Surrogate-model predictions

Formula  Functional  Remark  Work of separation [J/m2]
body-centered cubic Mo(110) on a rhombohedral NaScO₂(10-14) substrate  estimated r2SCAN+rVV10  this method failed a lab check: work of separation  0.9
tetragonal LaCuOS(102) on a cubic ZnSe(110) substrate  estimated r2SCAN+rVV10  -  0.79
Fm-3m PtIn2(110) on P63/mmc VP(10-10)  estimated r2SCAN+rVV10  -  1.76
orthorhombic VB(001) on a tetragonal SrGa₄(101) substrate  estimated r2SCAN+rVV10  -  3.34